Estimates for ideal, clean interfaces

According to ML-r²SCAN+rVV10, a film of cubic K2Pt (111) on trigonal SrSb2O6 (11-20) has a work of separation of 1.1 J/m². At the ML-r²SCAN+rVV10 level, a film of orthorhombic AuSn4 (110) on hexagonal TiSe (10-10) shows a work of separation of 1.08 J/m². At the ML-r²SCAN+rVV10 level, a film of tetragonal BaS3 (101) on orthorhombic YF3 (101) shows a work of separation of 0.68 J/m². At the ML-r²SCAN+rVV10 level, a film of monoclinic Al2O3 (100) on tetragonal BaCu2O2 (001) shows a work of separation of 0.91 J/m². At the ML-r²SCAN+rVV10 level, the Al (111)–HfGeO4 (112) interface (remark: this method failed a lab check: a work of adhesion's change between two substrates) shows a work of separation of 2.03 J/m². At the ML-r²SCAN+rVV10 level, P-3m1 Er2O2Se(0001) on P-1 Bi4O7(010) shows a work of separation of 0.75 J/m². At the ML-r²SCAN+rVV10 level, a film of cubic FeNi3 (100) on L12 ScRh3 (100) shows a work of separation of 4.93 J/m². At the ML-r²SCAN+rVV10 level, I4/mmm Sr4P2O(001) on Fm-3m ThO2(111) shows a work of separation of 0.66 J/m². At the ML-r²SCAN+rVV10 level, a film of α-Ga (111) on tetragonal Sn (101) shows a work of separation of 1.24 J/m². At the ML-r²SCAN+rVV10 level, a film of cubic LaMg (111) on cubic SiC2N4 (111) (remark: this method failed a lab check: work of separation) shows a work of separation of 1.79 J/m². At the ML-r²SCAN+rVV10 level, a film of orthorhombic HfSi (110) on orthorhombic Sc2Se3 (001) (remark: this method failed a lab check: work of separation) shows a work of separation of 1.34 J/m². At the ML-r²SCAN+rVV10 level, a film of fcc Ag (100) on cubic LaNi2 (100) shows a work of separation of 2.16 J/m². According to ML-r²SCAN+rVV10, a film of cubic HfPdSn (110) on hexagonal BeO (11-20) has a work of separation of 0.92 J/m². According to ML-r²SCAN+rVV10, Cmcm InVO4(010) on P63mc ZnO(0001)A has a work of separation of 1.78 J/m². According to ML-r²SCAN+rVV10, a film of tetragonal MgH2 (100) on orthorhombic GeSe (001) has a work of separation of 0.34 J/m². At the ML-r²SCAN+rVV10 level, the Pt (001)–RuB2 (110) interface (remark: this method has passed no lab check, and failed one on pairs that react) shows a work of separation of 4.7 J/m². According to ML-r²SCAN+rVV10, a film of fcc Al (100) on tetragonal TiSb2 (110) has a work of separation of 1.79 J/m². At the ML-r²SCAN+rVV10 level, P41212 Ti5Si4(001) on Pa-3 MgSe2(100) (remark: this method failed a lab check: work of separation) shows a work of separation of 2.75 J/m². At the ML-r²SCAN+rVV10 level, Fd-3m Si(110) on Fd-3m C(111) shows a work of separation of 4.79 J/m². According to ML-r²SCAN+rVV10, Pm-3m HoRh(110) on Fm-3m Al(100) has a work of separation of 3.04 J/m². According to ML-r²SCAN+rVV10, a film of D03 LaMg3 (111) on trigonal HfTe2 (0001) has a work of separation of 1.23 J/m². At the ML-r²SCAN+rVV10 level, a film of monoclinic Pd5B2 (100) on cubic Ir (111) shows a work of separation of 3.93 J/m². According to ML-r²SCAN+rVV10, the Ir (001)–BaO-terminated BaTiO3 (001) interface (remark: this method failed a lab check: a work of adhesion's change between two substrates) has a work of separation of 1.05 J/m². At the ML-r²SCAN+rVV10 level, a film of monoclinic Pt3Si (11-1) on rhombohedral InBO3 (10-11) (remark: this method failed a lab check: work of separation) shows a work of separation of 1.11 J/m².